Estimated by a model fitted to DFT

CaO(100) on top of BaHfN2(001) was studied in estimated r²SCAN+rVV10, where its work of separation equals 0.52 J m-2.
Within estimated r²SCAN+rVV10, Fm-3m SnF3(100) on I4/mmm PbF4(001) is found to have a work of separation of 0.63 J m-2.
Within estimated r²SCAN+rVV10, In(001) on top of K2PdCl4(111) (remark: this method failed a lab check: work of separation) is found to have a work of separation of 0.46 J m-2.
Within estimated r²SCAN+rVV10, SrHg(100) on top of Ca(100) is found to have a work of separation of 1.82 J m-2.
Within estimated r²SCAN+rVV10, NiMnSb(111) on top of Tm(10-10) is found to have a work of separation of 2.73 J m-2.
Within estimated r²SCAN+rVV10, PdAs2(111) on top of Rb2O(111) (remark: this method failed a lab check: work of separation) is found to have a work of separation of 0.87 J m-2.
Pm-3m NdZn(100) on I-4 Cu2ZnGeTe4(001) was studied in estimated r²SCAN+rVV10 (remark: this method failed a lab check: work of separation), where its work of separation equals 2.56 J m-2.
P6/mmm SrPd5(0001) on P-3m1 HfTe2(0001) was studied in estimated r²SCAN+rVV10, where its work of separation equals 1.38 J m-2.
Within estimated r²SCAN+rVV10, Sn2S3(001) on top of SnSe(100) [Pnma] is found to have a work of separation of 0.27 J m-2.
Within estimated r²SCAN+rVV10, Ag3Sn(001) on top of Cr(100) is found to have a work of separation of 2.47 J m-2.
Within estimated r²SCAN+rVV10, K2PtS2(011) on top of LiC(011) is found to have a work of separation of 0.41 J m-2.
Within estimated r²SCAN+rVV10, the Al-terminated Nb2AlC(0001)/Fe(110) interface (remark: this method has passed no lab check, and failed one on pairs that react) is found to have a work of separation of 3.81 J m-2.
Within estimated r²SCAN+rVV10, LaGa2(0001) on top of TaSi2(0001) is found to have a work of separation of 2.86 J m-2.
Within estimated r²SCAN+rVV10, TiO2(100) [P42/mnm] on top of RbErS2(10-14) is found to have a work of separation of 0.66 J m-2.
Within estimated r²SCAN+rVV10, CuAu(001) on top of V2AlC(0001) is found to have a work of separation of 4.11 J m-2.
Within estimated r²SCAN+rVV10, ScB2(0001) on top of cubic TaN(100) is found to have a work of separation of 4.62 J m-2.